Estimates, from a fitted model

Table. ML-estimated elastic constant C12 [GPa].
KBe₃F₇: 17
Cs2RbBiCl6: 10
Cd₃SiH₆O₈: 55
CrCoZn (Fm-3m): 100
K₂SI₆: 11
K₂BaCr₂O₈: 32
Nb₃N (No. 187): 160
Pd₀.₃Ni₀.₇: 150